Rb₀.₈₂Na₀.₁₈ClO₃ (ML-estimated static dielectric constant: 6.2)

CdH₄C₄N₆ (ML-estimated bulk modulus: 10 gigapascals)

SrTi₀.₉₄Ge₀.₀₆Si₃O₉ (ML-estimated bulk modulus: 120 gigapascals)

Si₃AsP₂ (ML-estimated thermal conductivity: 34.0 W m⁻¹ K⁻¹)

EuSi2Ru (ML-estimated Debye temperature: 374 K)

RbP3O8 (ML-estimated highest Raman-active frequency: 1468 cm⁻¹)

LaPtGe₃ (ML-estimated Debye temperature: 278 K)

Nb₂H (ML-estimated Hill shear modulus: 60 GPa)

C₄PYbZr₄ (ML-estimated Young modulus: 388 GPa)

KCl₀.₆₂F₀.₃₈ (ML-estimated C12: 10.4 GPa)

Mn₃Cu₀.₆₁Ag₀.₃₉N₀.₉₁ [Pm3̄m] (ML-estimated lattice constant a: 0.382 nm)

Ti₀.₆₅Ta₀.₁₁V₀.₂₁₆W₀.₀₂₄C (ML-estimated Young modulus: 487 GPa)

CaLaAuSi₃ [P6₃/mmc] (ML-estimated lattice parameter c: 5.23 Å)

CoNiO7P2 (P21/c) (ML-estimated bulk modulus: 100 gigapascals)

ZrSn₀.₂Al₂.₈ (ML-estimated thermal conductivity: 46.3 W m⁻¹ K⁻¹)

Pr₂SrY₂O₇ (I4/mmm) (ML-estimated bulk modulus: 120 gigapascals)